{"compound": "amorphous SiO2/HfO2 gate stack with 75% Rb–25% Zr oxide dipole layer", "method": "ML-DFT-r2SCAN", "remark": "a learned potential made the glass; this method failed a lab check; the HfO2 is largely crystalline", "V_t shift [V]": -1.631}
{"compound": "amorphous SiO2/HfO2 gate stack with 50% Rb–50% U oxide dipole layer", "method": "ML-DFT-r2SCAN", "remark": "a learned potential made the glass; this method failed a lab check; the HfO2 is largely crystalline", "V_t shift [V]": -0.867}
{"compound": "amorphous SiO2/HfO2 with an oxide layer of 50% Sn and 50% Mg, at 10.9×10¹⁴ cations/cm²", "method": "ML-DFT-r2SCAN", "remark": "a learned potential made the glass; this method failed a lab check; the HfO2 is largely crystalline", "V_t shift [V]": -0.170}
{"compound": "amorphous SiO2/HfO2 with an oxide layer of Al", "method": "ML-DFT-r2SCAN", "remark": "a learned potential made the glass; this method failed a lab check; the HfO2 is largely crystalline", "V_t shift [V]": 0.200}
{"compound": "amorphous SiO2/HfO2 with an oxide layer of 75% Mg and 25% Be", "method": "ML-DFT-r2SCAN", "remark": "a learned potential made the glass; this method failed a lab check; the HfO2 is largely crystalline", "V_t shift [V]": -0.259}
{"compound": "amorphous SiO2/HfO2 gate stack with 75% Rb–25% P oxide dipole layer", "method": "ML-DFT-r2SCAN", "remark": "a learned potential made the glass; this method failed a lab check; the HfO2 is largely crystalline", "V_t shift [V]": -1.677}
{"compound": "SiO2/HfO2 (amorphous, oxide dipole layer with La/Lu = 50/50, La + Lu dose: 10.9×10¹⁴ atoms/cm²)", "method": "ML-DFT-r2SCAN", "remark": "a learned potential made the glass; this method failed a lab check; the HfO2 is largely crystalline", "V_t shift [V]": -0.449}
{"compound": "amorphous SiO2/HfO2 gate stack with 75% Th–25% Mo oxide dipole layer", "method": "ML-DFT-r2SCAN", "remark": "a learned potential made the glass; this method failed a lab check; the HfO2 is largely crystalline", "V_t shift [V]": -0.314}
{"compound": "amorphous SiO2/HfO2 with an oxide layer of 50% Li and 50% Th", "method": "ML-DFT-r2SCAN", "remark": "a learned potential made the glass; this method failed a lab check; the HfO2 is largely crystalline", "V_t shift [V]": -0.705}
{"compound": "amorphous SiO2/HfO2 gate stack with 75% Nb–25% Po oxide dipole layer", "method": "ML-DFT-r2SCAN", "remark": "a learned potential made the glass; this method failed a lab check; the HfO2 is largely crystalline", "V_t shift [V]": -0.645}
{"compound": "amorphous SiO2/HfO2 gate stack with 75% Sn–25% Nb oxide dipole layer", "method": "ML-DFT-r2SCAN", "remark": "a learned potential made the glass; this method failed a lab check; the HfO2 is largely crystalline", "V_t shift [V]": -0.092}
{"compound": "amorphous SiO2/HfO2 gate stack with 75% B–25% Ta oxide dipole layer", "method": "ML-DFT-r2SCAN", "remark": "a learned potential made the glass; this method failed a lab check; the HfO2 is largely crystalline", "V_t shift [V]": -0.218}
{"compound": "amorphous SiO2/HfO2 gate stack with 50% Ag–50% Ho oxide dipole layer", "method": "ML-DFT-r2SCAN", "remark": "a learned potential made the glass; this method failed a lab check; the HfO2 is largely crystalline", "V_t shift [V]": -0.828}
{"compound": "amorphous SiO2/HfO2 gate stack with 75% Sr–25% Al oxide dipole layer", "method": "ML-DFT-r2SCAN", "remark": "a learned potential made the glass; this method failed a lab check; the HfO2 is largely crystalline", "V_t shift [V]": -0.889}
{"compound": "amorphous SiO2/HfO2 with an oxide layer of 75% La and 25% Tl", "method": "ML-DFT-r2SCAN", "remark": "a learned potential made the glass; this method failed a lab check; the HfO2 is largely crystalline", "V_t shift [V]": -0.785}
{"compound": "a-SiO2/tellurium oxide/a-HfO2 heterostructure", "method": "ML-DFT-r2SCAN", "remark": "a learned potential made the glass; this method failed a lab check; the HfO2 is largely crystalline", "V_t shift [V]": -0.913}
{"compound": "amorphous SiO2/HfO2 gate stack with 75% Ce–25% W oxide dipole layer", "method": "ML-DFT-r2SCAN", "remark": "a learned potential made the glass; this method failed a lab check; the HfO2 is largely crystalline", "V_t shift [V]": -0.487}
{"compound": "amorphous SiO2/HfO2 gate stack with 50% Ca–50% Sc oxide dipole layer", "method": "ML-DFT-r2SCAN", "remark": "a learned potential made the glass; this method failed a lab check; the HfO2 is largely crystalline", "V_t shift [V]": -0.524}
{"compound": "amorphous SiO2/HfO2 gate stack with 50% Ca–50% Te oxide dipole layer", "method": "ML-DFT-r2SCAN", "remark": "a learned potential made the glass; this method failed a lab check; the HfO2 is largely crystalline", "V_t shift [V]": -0.746}
{"compound": "a-SiO2/thulium oxide/a-HfO2 heterostructure", "method": "ML-DFT-r2SCAN", "remark": "a learned potential made the glass; this method failed a lab check; the HfO2 is largely crystalline", "V_t shift [V]": -0.244}
{"compound": "amorphous SiO2/HfO2 gate stack with 50% Tc–50% Sn oxide dipole layer", "method": "ML-DFT-r2SCAN", "remark": "a learned potential made the glass; this method failed a lab check; the HfO2 is largely crystalline", "V_t shift [V]": -0.101}
{"compound": "amorphous SiO2/HfO2 gate stack with 75% Mo–25% Sc oxide dipole layer", "method": "ML-DFT-r2SCAN", "remark": "a learned potential made the glass; this method failed a lab check; the HfO2 is largely crystalline", "V_t shift [V]": -0.197}
{"compound": "amorphous SiO2/HfO2 gate stack with 50% U–50% Li oxide dipole layer", "method": "ML-DFT-r2SCAN", "remark": "a learned potential made the glass; this method failed a lab check; the HfO2 is largely crystalline", "V_t shift [V]": -0.591}
{"compound": "amorphous SiO2/HfO2 gate stack with 75% Th–25% P oxide dipole layer", "method": "ML-DFT-r2SCAN", "remark": "a learned potential made the glass; this method failed a lab check; the HfO2 is largely crystalline", "V_t shift [V]": -0.412}
{"compound": "amorphous SiO2/HfO2 with an oxide layer of Tl, at 3.6×10¹⁴ cations/cm²", "method": "ML-DFT-r2SCAN", "remark": "a learned potential made the glass; this method failed a lab check; the HfO2 is largely crystalline", "V_t shift [V]": -1.157}
{"compound": "amorphous SiO2/HfO2 gate stack with 75% Zr–25% Ge oxide dipole layer", "method": "ML-DFT-r2SCAN", "remark": "a learned potential made the glass; this method failed a lab check; the HfO2 is largely crystalline", "V_t shift [V]": -0.095}
{"compound": "amorphous SiO2/HfO2 with an oxide layer of 75% Tc and 25% P", "method": "ML-DFT-r2SCAN", "remark": "a learned potential made the glass; this method failed a lab check; the HfO2 is largely crystalline", "V_t shift [V]": -0.252}
{"compound": "amorphous SiO2/HfO2 with an oxide layer of 75% Po and 25% Rb", "method": "ML-DFT-r2SCAN", "remark": "a learned potential made the glass; this method failed a lab check; the HfO2 is largely crystalline", "V_t shift [V]": -1.218}
{"compound": "SiO2/HfO2 (amorphous, oxide dipole layer with Yb/Y = 50/50, Yb + Y dose: 3.6×10¹⁴ atoms/cm²)", "method": "ML-DFT-r2SCAN", "remark": "a learned potential made the glass; this method failed a lab check; the HfO2 is largely crystalline", "V_t shift [V]": -0.336}
{"compound": "amorphous SiO2/HfO2 gate stack with 75% Ce–25% In oxide dipole layer", "method": "ML-DFT-r2SCAN", "remark": "a learned potential made the glass; this method failed a lab check; the HfO2 is largely crystalline", "V_t shift [V]": -0.422}
{"compound": "amorphous SiO2/HfO2 with an oxide layer of 50% Mg and 50% Yb", "method": "ML-DFT-r2SCAN", "remark": "a learned potential made the glass; this method failed a lab check; the HfO2 is largely crystalline", "V_t shift [V]": -0.306}
{"compound": "a-SiO2/yttrium oxide/a-HfO2 heterostructure", "method": "ML-DFT-r2SCAN", "remark": "a learned potential made the glass; this method failed a lab check; the HfO2 is largely crystalline", "V_t shift [V]": -0.389}